MgAl2Se4 in P-3m1 by ML-r2SCAN+rVV10 => bulk modulus 37.5 GPa